1L antimonene on a Ga(010) electrode / ML-r²SCAN+rVV10 with HSE06 band edges (remark: this method failed a lab check) / electron barrier: 0.78 eV
Ge3LaN2Ni6Pt3 in Fddd, No. 70 / ML-r²SCAN / plasma frequency: 2.49 eV
amorphous SiO2/HfO2 with an oxide layer of 50% La and 50% Ce / ML-r²SCAN (remark: a learned potential made the glass; this method failed a lab check; the HfO2 is largely crystalline) / threshold shift: -0.543 V
CrSiF6 in P-1 / ML-r²SCAN+U and HSE06 / electronic permittivity: 2.04
FeO7Sb3 in P21, No. 4, paired Sb-on-Fe and Fe-on-Sb antisites, charge: 0 / ML-r²SCAN+U / energy to exchange two nearby atoms: 1.07 eV
melt-quenched amorphous Hf0.44Ti0.29Zr0.24Ta0.03O2.015 / ML-r²SCAN+rVV10 (remark: a learned potential made the glass) / density: 6.98 g/cm³
melt-quenched amorphous Ta0.63Si0.26Hf0.11O2.315 / ML-r²SCAN with HSE06's shift (remark: a learned potential made the glass; this method failed a lab check) / estimated Tauc gap: 4.90 eV
Ag2F2SeSr2Te in P4/nmm, No. 129, substitutional O impurity at the F site / an ML model of the study of a defect (r²SCAN+rVV10, against HSE06's band edges) (remark: further charges may be stable) / defect's formation energy in mid-gap, under the growth that favours it: 0.13 eV